Within ML-r2SCAN+rVV10, a (110) slab of monoclinic Zr5Si2 (space group C2/c) is found to have a work function Φ of 3.48 eV.
Within ML-DFT (PBEsol), orthorhombic Sr7Sc3N2 (space group Cmmm) is found to have a shear modulus G of 14.0 GPa.
Within ML-r2SCAN meta-GGA, monoclinic Hf2Cu2Si (space group C2/c) is found to have an intraband plasma frequency of 3.09 eV.
orthorhombic Sr(SH)2 (space group P212121) was studied in ML-HSE06+D3, where its heat of formation equals -1.09 eV per atom.